ML estimates for materials that may not exist (not first-principles results)

| Compound | Space group | Method | Remark | Result |
|---|---|---|---|---|
| Nb2S2IBr | P1, triclinic | ML-r²SCAN+rVV10 | - | predicted Eg 0.41 eV |
| MgAu2O4 | I4_1/a, tetragonal | ML-DFT (r2SCAN) | - | electron effective mass 2.22 m₀ |
| β-(AlxGa1−x)2O3 (x = 0.125)/β-Al1.25In0.25Ga0.5O3 heterojunction, (001) orientation, at the in-plane lattice constant of β-Al0.5Ga1.5O3 | - | an ML model of a dielectric-dependent hybrid + spin-orbit coupling | this method failed a lab check | conduction band discontinuity ΔEc (positive if higher in β-Al1.25In0.25Ga0.5O3) 0.45 eV |
| LaPt2Al5 | Immm, orthorhombic | ML-DFT (r2SCAN) | - | modulus of rigidity (G) 62 GPa |
| Li2PtH3 | Immm, orthorhombic | ML-DFT (r2SCAN) | - | formation enthalpy -0.45 eV/atom |
| Na2ZnSn2S6 | Fdd2 | ML-r²SCAN+rVV10 | - | hole eff. mass 2.25 m₀ |
| cubic K2Te(110)/tetragonal Ca4Sb2O(001) interface | - | ML-r²SCAN+rVV10 | this method failed a lab check | interface separation energy 0.51 J m-2 |
| La6AuIn2 (21-30) | P-62m, hexagonal | ML-RPBE | - | adsorption energy of atomic hydrogen at the GGA-RPBE level -0.79 eV |
| C22H26I4O2Se2 | P-1 | ML-r²SCAN+rVV10 | - | electron effective mass 3.0 m₀ |
| AuSn/GaN(0001) interface | - | ML-r²SCAN with HSE06 band edges | this method failed a lab check | n-type Schottky barrier height 0.96 eV |
| YV3O9 | C222_1, orthorhombic | ML-DFT (r2SCAN) | - | B0 39.3 GPa |
| NiZrSnO6 | Pna2_1, orthorhombic | ML-r²SCAN+U | - | predicted Eg 1.10 eV |